Q: What does ML-r2SCAN with HSE06's shift give for amorphous Cu55Ti45 oxide (remark: a learned potential made the glass; this method failed a lab check)?
A: The predicted E_g (Tauc) is 3.66 eV.